Estimates for ideal, clean interfaces

monoclinic Nb6C5(11-1) on cubic Nb(110)
functional: ML-estimated r2SCAN+rVV10
work of separation W_sep: 4.4 J/m^2

Fm-3m LaH2(111) on Cmcm NiB(010)
functional: ML-estimated r2SCAN+rVV10
work of separation W_sep: 2.1 J/m^2

cubic ZrIr3(100) on cubic LaSn3(100)
functional: ML-estimated r2SCAN+rVV10
work of separation W_sep: 3.5 J/m^2

Pa-3 PdAs2(110) on Imm2 Cu2SnTe3(010)
functional: ML-estimated r2SCAN+rVV10
work of separation W_sep: 1 J/m^2

La(111) coating on LaAlO3(10−14)
functional: ML-estimated r2SCAN+rVV10
remark: this method failed a lab check: a work of adhesion's change between two substrates
work of separation W_sep: 2 J/m^2

cubic LaPb3(110) on hexagonal LaZn5(11-21)
functional: ML-estimated r2SCAN+rVV10
work of separation W_sep: 1.6 J/m^2

hexagonal YSi2(10-10) on cubic BaSnO3(100)
functional: ML-estimated r2SCAN+rVV10
remark: this method failed a lab check: work of separation
work of separation W_sep: 1.5 J/m^2

trigonal Ti2O(10-10) on tetragonal ZrSiO4(110)
functional: ML-estimated r2SCAN+rVV10
remark: this method failed a lab check: work of separation
work of separation W_sep: 2.7 J/m^2